Learned estimates of DFT results for real and hypothetical materials

- (100)-oriented C6H8ClCuN2 surface (space group #15), from the bulk band edges: ML-r²SCAN+rVV10 ionization potential (IP) 4.05 eV
- Ag2O (silver oxide) (space group #224), silver vacancy (V_{Ag}) diffusion, ion charge: 1, path: the easiest: ML-r²SCAN on a learned potential's paths barrier height for migration 0.16 eV
- melt-quenched amorphous 51SiO2-35BaO-14MgO (mol%): ML-r²SCAN+rVV10 (remark: a learned potential made the glass) density (d) 3.85 g/cm³
- Ca(111) on Li2SiO3(100) (lithium metasilicate structure): ML-r²SCAN+rVV10 with HSE06 band edges Schottky barrier Φn 1.37 eV
- NiRh2Si3 (nickel rhodium silicide) (space group #123): ML-r2SCAN ρ(300 K) 18.2 uOhm cm
- Cr-Mn-Ga compound Cr4MnGa (space group #12), (31-1) surface: an ML model of the study of adsorption in HSE06+D4 (starting from r²SCAN's structures) adsorption energy E_ads of CO calculated using HSE06 with the D4 dispersion correction -2.21 eV
- BaSrB2O5 (space group P212121): ML-r2SCAN (remark: without LO-TO splitting) top zone-centre optical mode 1431 cm^-1
- BiGaPo (space group #8), V_{Po}: ML-HSE06 (remark: further charges may be stable) (0/-) thermodynamic transition level above the valence band edge 0.82 eV
- Sr2Sb2O7 (strontium pyroantimonate) (space group #227), V_{O}⁰, O-rich: ML-r2SCAN formation energy 3.26 eV
- Fdd2 PdF4(100) on Pnma LaFeO3(100): ML-r²SCAN+rVV10 with HSE06 band edges hole barrier from PdF4 into LaFeO3 -0.91 eV
- W(110)/Pb-terminated PbTiO3(100) (tetragonal perovskite type): ML-r²SCAN+rVV10 (remark: this method failed a lab check) separation work 1.28 J/m2
- Zr-Ag-Zn compound ZrAg2Zn3 (space group #191): ML-r2SCAN ρ(300 K) 24.0 uOhm cm
- Ca2Ti4Al22IrRu3 (space group Cmmm): ML-r2SCAN plasma frequency 2.49 eV
- 4H-SiC(000-1) covered by VGe2: ML-r²SCAN with HSE06 band edges (remark: this method failed a lab check) Schottky barrier Φn 1.85 eV
- (0001)-oriented Cs3Zr9ScHg9S2 surface (space group #164): ML-r²SCAN+rVV10 WF 1.82 eV
- largely disordered VAl on amorphous Al2O3 with 7 O/nm² between them: ML-r2SCAN (remark: a learned potential made the glass) work of adhesion Wad for rigid separation 2.08 J/m2